Task: estimate the ML-r2SCAN with HSE06 band edges result for Hf on Ce's site in CeO2 (space group Fm-3m) (in the growth that favours it most) (remark: further charges may be stable).
Answer: formation energy with Fermi level in mid gap 0.6 eV

Q: What does ML-r2SCAN with HSE06 band edges give for an Ag substitutional on Er in orthorhombic Er2HfS5 (space group Pnma) (at the defect's most favorable μ limit) (remark: further charges may be stable)?
A: The formation energy with Fermi level in mid gap is 1.0 eV.

Q: What does ML-r2SCAN with HSE06 band edges give for an O vacancy in tetragonal NaBe2BO4 (space group I-42m) (at the defect's most favorable μ limit) (remark: further charges may be stable)?
A: The formation energy with Fermi level in mid gap is 2.4 eV.

Task: estimate the ML-r2SCAN with HSE06 band edges result for a N substitutional on O in monoclinic SrMgB2O5 (space group P2_1/c) (at the defect's most favorable μ limit) (remark: further charges may be stable).
Answer: formation energy with Fermi level in mid gap 1.8 eV

Q: What does an ML model of the study of a defect (r2SCAN, against HSE06's band edges) give for a Cu substitutional on Zn in rhombohedral Zn4SeS3 (space group R3m) (remark: further charges may be stable)?
A: The defect's formation energy in mid-gap, under the growth that favours it is -0.1 eV.

Q: What does ML-r2SCAN+rVV10 with HSE06 band edges give for a Te self-interstitial in tetragonal Tl3Fe6Ni3HgTe4S6 (space group I-4) (at the defect's most favorable μ limit) (remark: further charges may be stable)?
A: The formation energy with Fermi level in mid gap is 1.9 eV.

Q: What does ML-r2SCAN with HSE06 band edges give for a Cr substitutional on In in orthorhombic ZnInAlO4 (space group Cmcm) (at the defect's most favorable μ limit) (remark: further charges may be stable)?
A: The formation energy with Fermi level in mid gap is 0.7 eV.

Task: estimate the ML-r2SCAN+rVV10 with HSE06 band edges result for Sr on Ge's site in NaSr3CdGe2Sb5 (space group P21) (in the growth that favours it most) (remark: further charges may be stable).
Answer: formation energy with Fermi level in mid gap 2.2 eV

Q: What does ML-r2SCAN+rVV10 with HSE06 band edges give for interstitial Po in Be27PoS26 (space group P3m1) (in the growth that favours it most) (remark: further charges may be stable)?
A: The formation energy with Fermi level in mid gap is 5.8 eV.

Task: estimate the ML-r2SCAN+rVV10 with HSE06 band edges result for a F substitutional on Te in orthorhombic KCuCdTe2 (space group Pnma) (at the defect's most favorable μ limit) (remark: further charges may be stable).
Answer: formation energy with Fermi level in mid gap 2.0 eV

Q: What does ML-r2SCAN+rVV10 with HSE06 band edges give for antisite S on the Se sublattice in rhombohedral AuAlSeS (space group R3m) (at the defect's most favorable μ limit) (remark: further charges may be stable)?
A: The formation energy with Fermi level in mid gap is -0.1 eV.

Q: What does ML-r2SCAN with HSE06 band edges give for a Bi vacancy in monoclinic BiScS3 (space group P2_1/m) (at the defect's most favorable μ limit) (remark: further charges may be stable)?
A: The formation energy with Fermi level in mid gap is 0.8 eV.